These calculated values have been blurred a little, so none is exact

| Formula | Space group | System | Functional | Remark | Result |
|---|---|---|---|---|---|
| polar orthorhombic HfO2 | - | extra, interstitial H atom paired with a H atom at an interstitial site | approximate HSE06 | - | transition level above valence band (0/-2) 4.52 eV |
| α-Al2O3 | - | Mn in interstitial configuration in the +1 charge state | approximate HSE06 | At the highest saddle the closed shell isn't the lowest electronic state; If the spin changes on the way, to 4 unpaired electrons, the barrier in r2SCAN could be as low as 2.69 eV; If the spin changes on the way, to 4 unpaired electrons, the barrier in HSE06 could be as low as 2.47 eV; If the spin changes on the way, to 2 unpaired electrons, the barrier in r2SCAN in the smaller cell could be as low as 3.43 eV | kinetic barrier to long-range diffusion (within the (0 0 1) plane) 4.59 eV |
| β-Ga2O3 | - | F on O's site next to a vacancy of Ga | approximate HSE06 | - | thermodynamic charge transition level (+1/0) from the valence band 1.15 eV |
| monoclinic ZrO2 | P21/c | complex of Cl at an O site and Ta substituting for Zr | approximate HSE06 | - | binding energy (positive if they attract) (Cl_O(0) + Ta_Zr(0) → Cl_O–Ta_Zr(0)) 0.35 eV |
| wurtzite AlN | - | first-neighbour pair formed by a single C atom replacing N and the Ti_Al substitutional defect | approximate HSE06 | - | 0/-1 thermodynamic level (from VBM) 4.6 eV |
| SiC | P63mc | antimony migration by the interstitial mechanism, 4H, charge +3 | approximate r2SCAN | - | rate-limiting migration barrier (within the (0 0 1) plane) 3.64 eV |
| bixbyite Sc2O3 | - | nearest-neighbor pair of Si in place of one Sc atom and F on the O site | approximate HSE06 | - | stabilization energy of the pair in F_O(+1) + Si_Sc(+1) → F_O–Si_Sc(+2) 0 eV |
| bixbyite In2O3 | Ia-3 | N_O-H_i pair | approximate HSE06 | - | binding energy with pair and constituents neutral 2.27 eV |
| α-quartz SiO2 | - | V_Si-H_i pair | approximate HSE06 | - | Fermi-level-dependent binding energy at the valence band's top 1.49 eV |
| diamond cubic Si | - | substitutional Zn on the Si sublattice beside substitutional N on the Si sublattice | approximate HSE06 | - | charge transition level (0/-1) below the conduction band minimum 0.97 eV |